# A fitted model's guesses for real and hypothetical materials (not calculations)

At the ML model of a dielectric-dependent hybrid + spin-orbit coupling level, the interface of BaTi0.25Hf0.75O3 with AgNbO3 on SrSnO3(001) (remark: this method failed a lab check) shows a valence band offset ΔEv (positive if lower in AgNbO3) of -1.0 eV. According to an ML model of a dielectric-dependent hybrid + spin-orbit coupling, the interface of LaGaO3 with LaScO3 on BaSnO3(001) (remark: this method failed a lab check) has a valence band offset ΔEv (positive if lower in LaScO3) of 0.1 eV.